Estimated by a model fitted to DFT

Crystal  Space group  Case  Functional  Diffusion barrier [eV]
SiC  P63mc  +1 state of the Mn interstitial, 4H  estimated r2SCAN  3.37